Machine-learned estimates follow: all values approximate what the named method would give, and none is a calculation or measurement. Some random noise has been added.

The predicted solute segregation energy (energy with the dopant at its preferred interface site less that with it in the semiconductor) for an extra Hf atom between lattice sites at the boundary between Ge(001) and a film of VRh (remark: an idealized interface), using estimated r2SCAN, is about -3.5 eV.
We report the estimated r2SCAN energy of segregation (dopant at the optimal interface site minus dopant in the semiconductor) for P occupying one Ge site at the plane of contact between Re and Ge(110) (remark: an idealized interface) as about -2.08 eV.
Method: estimated r2SCAN; property: bulk-to-interface segregation energy; structure: the ZrGe2 (C49)/Ge(001) heterointerface hosting In on the Ge sublattice (remark: an idealized interface); value: -1.1 eV.
The estimated r2SCAN result for the segregation energy (minimum dopant energy over interface sites minus its energy within the semiconductor) of Sn at a site normally held by Ge at the Ge(110) face beneath a layer of IrGe (MnP type) (remark: an idealized interface) is -0.6 eV.
Estimated r2SCAN | one Zn atom in place of a host Si atom where Ni2Ge meets Si(110) (remark: an idealized interface) | energy of segregation (dopant at the optimal interface site minus dopant in the semiconductor) | -2.1 eV
Next is one Ta atom in an interstitial position sitting between the Mo3Si film and the Si(111) surface (remark: an idealized interface), where estimated r2SCAN puts the segregation energy (negative when the best interface site is more stable than a site inside the semiconductor) at about -2.49 eV.
Within the estimated r2SCAN approximation, the interfacial segregation energy (energy at the preferred interface site, taking the semiconductor interior as zero) for a single F interstitial at the buried interface of ZrGe (FeB type)-covered SiGe(001) (remark: an idealized interface) takes the value about -1.1 eV.
In estimated r2SCAN, the interface segregation energy (lowest-energy interface site minus semiconductor bulk site) associated with a single Zn interstitial at the interface that Si(111) forms with Ca2N (remark: an idealized interface) is about -1.94 eV.
We report the estimated r2SCAN dopant segregation energy for Sn on a host lattice site at the interface between PdCu3 (relaxed from COD 5910109) and Si(111) (remark: an idealized interface) as -0.6 eV.
